CrV17AlSb4 (space group P-42m)
functional: ML-r²SCAN
elastic stiffness constant C44: 73.4 GPa

Cr3ThN4 (space group Pm-3m)
functional: ML-r²SCAN
elastic stiffness constant C44: 114.3 GPa